Approximate values from a learned model for materials that may not exist:

Mg<sub>5</sub>Tl<sub>6</sub>In<sub>4</sub>S<sub>20</sub> in No. 87 was studied in ML-r2SCAN, where its elastic constant (C11) equals 84 GPa.

Within ML-r2SCAN, La<sub>3</sub>RuPd<sub>2</sub> in No. 123 is found to have a density of 8.44 g/cm³.

Within ML-r2SCAN+rVV10, C<sub>14</sub>H<sub>20</sub>Br<sub>3</sub>PN<sub>2</sub> in No. 15 is found to have an estimated least direct gap with spin-orbit coupling of 2.97 eV.

C<sub>7</sub>H<sub>4</sub>O<sub>2</sub>SZn in No. 2 was studied in ML-r2SCAN+rVV10 shifted to the HSE06 gap, where its estimated onset above band gap equals 0.086 eV.

Within ML-r2SCAN, Sc6Be3Ga2Si6Ge18 in Amm2 is found to have a highest plasma frequency of 4.84 eV.

BaLaCuTeS<sub>2</sub> in No. 63 was studied in ML-r2SCAN+rVV10 and r2SCAN, where its hole Frohlich coupling equals 1.98.

Within ML-r2SCAN, ordered TiGa<sub>0.2</sub>Al<sub>0.8</sub> in No. 1 is found to have a Debye temperature of 551 K.

Bi4O5Se in Cm was studied in ML-r2SCAN+rVV10, where its Poisson ratio equals 0.279.

Mg<sub>2</sub>Zn<sub>2</sub>Al in No. 59 was studied in ML-r2SCAN, where its permittivity at 633 nm (ε2) equals 34.2.

rhombohedral ZnB9Te in R-3m was studied in ML-r2SCAN, where its transverse sound speed equals 5.33 km/s.

MgY<sub>5</sub>Ag<sub>3</sub> in No. 193 was studied in ML-r2SCAN, where its states at Fermi level equals 0.88 per eV per atom.

CaAu<sub>9</sub>Al<sub>2</sub> in No. 141 was studied in ML-r2SCAN, where its resistivity times mean free path equals 16.6 ×10⁻¹⁶ Ω m².

Y<sub>2</sub>Zr<sub>3</sub>Sc<sub>7</sub>As<sub>2</sub>N<sub>8</sub> in No. 12 was studied in ML-r2SCAN, where its elastic constant (C11) equals 299 GPa.

Y<sub>2</sub>Ga<sub>2</sub>Au in No. 127 was studied in ML-r2SCAN, where its elastic constant (C11) equals 134 GPa.

Within ML-r2SCAN, Y<sub>2</sub>ScCoAl<sub>3</sub>In<sub>2</sub> in No. 38 is found to have an elastic constant (C66) of 76.9 GPa.

Within ML-r2SCAN, LaNiB in No. 12 is found to have a mean interband ε2 from 800 to 2500 nm of 32.1.

Within ML-r2SCAN, CdHfO<sub>3</sub> in No. 55 is found to have a vibrational free energy (100 K) of 52.8 meV/atom.

KNaNdTaO<sub>5</sub> in No. 129 was studied in ML-r2SCAN, where its distance to the next conduction band equals 0.71 eV.

SrMnFe2Ge in P2 was studied in ML-r2SCAN, where its reflectance (633 nm) equals 50.3 %.

LiIn5Te4S4 in P-42m was studied in ML-r2SCAN+rVV10 shifted to the HSE06 gap, where its birefringence at 589 nm equals 0.155.

Within ML-HSE06, the (310) facet of Al<sub>10</sub>Si<sub>2</sub>O<sub>19</sub> in No. 36 (from the bulk band edges) is found to have an electron affinity of 2.86 eV.

Cs<sub>5</sub>Ba<sub>4</sub>Nb<sub>4</sub>S<sub>16</sub> in No. 63 was studied in ML-r2SCAN+rVV10, where its density equals 3.79 g/cm³.

Mg<sub>13</sub>Zn<sub>2</sub>Si<sub>6</sub>Pd<sub>3</sub> in No. 164 was studied in ML-r2SCAN, where its width of hyperbolic range equals 0.056 eV.

Zr4CTe5 in C2/m was studied in ML-r2SCAN+rVV10, where its longitudinal sound speed equals 3.92 km/s.